Properties predicted by machine learning for possibly hypothetical materials (not first-principles results)

[ML-r2SCAN] monoclinic rubidium molybdate: CBM effective mass = 3.1 m0
[ML-r2SCAN] PbGe5O12 (No. 3): CBM effective mass = 0.259 m0
[ML-r²SCAN+rVV10] InBiBr6 (No. 108): CBM effective mass = 1.06 m0
[ML-r²SCAN+rVV10] CsAgCdCl4 (No. 143): CBM effective mass = 0.48 m0
[ML-r2SCAN] KGaCr2O8 (No. 12): CBM effective mass = 3.3 m0
[ML-r²SCAN+U] Mn2GeO5 (No. 58): CBM effective mass = 2.9 m0
[ML-r²SCAN+U] magnesium metavanadate (MgV2O6) (No. 2): CBM effective mass = 5.6 m0
[ML-r2SCAN] ordered Rb1.5Na0.5MoO4 (No. 164): CBM effective mass = 6.1 m0
[ML-r2SCAN] AlGaAg4B2S8 (P3): CBM effective mass = 0.28 m0
[ML-r²SCAN+rVV10] LiCrBr4 (No. 10): CBM effective mass = 2.48 m0
[ML-r2SCAN] NaY(NH2)4 (No. 15): CBM effective mass = 0.50 m0
[ML-r2SCAN] Li7O2I2Br (Pbca): CBM effective mass = 0.40 m0
[ML-r2SCAN] barium pyroborate (Ba2B2O5) (No. 71): CBM effective mass = 0.57 m0
[ML-r²SCAN+rVV10] Fr4Ca3TbEr3Br16 (No. 2): CBM effective mass = 1.06 m0
[ML-r²SCAN+rVV10] Cs4OI2 (I4/mmm): CBM effective mass = 0.37 m0
[ML-r²SCAN+rVV10] CsK6Rb2Mg4Ag3Cl20 (P1): CBM effective mass = 0.48 m0
[ML-r2SCAN] Ca2HfSnN4 (No. 21): CBM effective mass = 0.36 m0
[ML-r2SCAN] LiAlGe2P4 (No. 7): CBM effective mass = 0.50 m0
[ML-r²SCAN+U] Sb2O2(PO4) (No. 12): CBM effective mass = 1.13 m0
[ML-r²SCAN+U] Co2Hf2O7 (No. 14): CBM effective mass = 3.0 m0
[ML-r2SCAN] Li4P2O7 (P-62m): CBM effective mass = 0.64 m0
[ML-r²SCAN+rVV10] AgBSe3 (No. 14): CBM effective mass = 0.69 m0
[ML-r2SCAN] HgGa4P4Se (No. 160): CBM effective mass = 0.139 m0
[ML-r²SCAN+rVV10] ordered W0.5Mo0.5Se1.5S0.5 (No. 4): CBM effective mass = 0.66 m0
[ML-r²SCAN+rVV10] Na2Mg3Te4 (No. 54): CBM effective mass = 0.248 m0
[ML-r²SCAN+rVV10] Na2GeOS2 (No. 12): CBM effective mass = 0.42 m0
[ML-r2SCAN] SmInS3 (C2): CBM effective mass = 0.69 m0
[ML-r²SCAN+U] Sr2CoSbO6 (No. 12): CBM effective mass = 12.6 m0
[ML-r2SCAN] Ba2Sr14Ac8Sb7PO48 (No. 148): CBM effective mass = 0.50 m0
[ML-r2SCAN] Na3YbV2Bi6O17 (No. 2): CBM effective mass = 45 m0
[ML-r2SCAN] SrLaAgSe2S (Cmcm): CBM effective mass = 0.78 m0
[ML-r2SCAN] FePF6 (Fm-3m): CBM effective mass = 5.1 m0